## film of hexagonal Nb4AlC3(0001) on monoclinic V2O5(001)
ML-r2SCAN+rVV10 with HSE06 band edges results
remark: this method failed a lab check
φ_Bn: 0.27 eV

## SrMg3Ge2 (Cmmm, No. 65), migration of the Ge vacancy, path: the easiest
ML-r2SCAN on a learned potential's paths results
migration energy: 1.44 eV

## CoFe3Au8O16 (P-4m2, No. 115)
ML-r2SCAN+U results
bulk modulus B: 153 GPa

## Sc2V4Cr2Se3S9 (P21/c, No. 14)
ML-r2SCAN+U and HSE06 results
high-frequency dielectric constant ε_∞: 9.9

## RbAgThTe3 (Cmcm, No. 63)
ML-r2SCAN results
r2SCAN electronic dielectric constant: 6.85

## TaNbIr2Ge2 (010) (Pm, No. 6), from the bulk band edges
ML-HSE06 results
ionisation energy: 4.92 eV

## BaSr2WN4 (Pbca, No. 61)
ML-r2SCAN results
electron effective mass: 1.26 m_0

## GeCu2O4 (001) (Pmna, No. 53), from the bulk band edges
ML-r2SCAN results
ionisation energy: 6.95 eV